{"compound": "Li2HgO2(110) surface", "space_group": "I4/mmm, No. 139", "method": "ML-r²SCAN", "valence band maximum below the vacuum level [eV]": 5.54}
{"compound": "NbCr2 on GaAs(001)", "method": "ML-r²SCAN", "interfacial energy per unit area (γ_int) [J m-2]": 0.74}
{"compound": "amorphous SiO2/HfO2 with an oxide layer of 75% Sm and 25% V", "method": "ML-r²SCAN", "remark": "a learned potential made the glass; this method failed a lab check; the HfO2 is largely crystalline", "ΔV_T [V]": -0.378}
{"compound": "CsNaBaTa2O7", "space_group": "P-1, No. 2", "method": "ML-r²SCAN", "hole effective mass m_h* [m_0]": 4.4}
{"compound": "HfTi6Sn4(0001) surface", "space_group": "R-3m, No. 166", "method": "an ML model of the study of adsorption in HSE06+D4 (starting from r²SCAN+rVV10's structures)", "energy of adsorption of CO from the D4-corrected HSE06 hybrid functional [eV]": -3.07}
{"compound": "palladium dioxide (PdO2)", "space_group": "Pa-3, No. 205", "system": "oxygen vacancy migration, path: the easiest", "method": "ML-r²SCAN on a learned potential's paths", "E_m [eV]": 1.69}
{"compound": "HgBe2Se3", "space_group": "Cmcm", "method": "ML-r²SCAN+rVV10", "remark": "without LO-TO splitting", "highest phonon wavenumber at q = 0 (without LO–TO splitting) [cm⁻¹]": 577}
{"compound": "Ga(SeO4)F(001) surface", "space_group": "C2/c, No. 15", "system": "from the bulk band edges", "method": "ML-r²SCAN", "valence band maximum below the vacuum level [eV]": 10.02}